Task: estimate the ML-r2SCAN result for a-Co–P–N (32 at.% Co, 8 at.% P and 60 at.% N) (remark: a learned potential made the glass).
Answer: density 4.96 g/cm³

Task: estimate the ML-r²SCAN+rVV10 result for a-SiNbBiOx (Si:Nb:Bi = 72:16:12) (remark: a learned potential made the glass).
Answer: density 3.24 g/cm³

Q: What does ML-r2SCAN give for amorphous Ni–Mo–Zr–Al alloy (50 at.% Ni, 21 at.% Mo, 16 at.% Zr and 13 at.% Al) (remark: a learned potential made the glass)?
A: The density is 8.04 g/cm³.

Q: What does ML-r²SCAN+rVV10 give for a-HfPAlOx (Hf:P:Al = 86:10:4) (remark: a learned potential made the glass)?
A: The density is 8.46 g/cm³.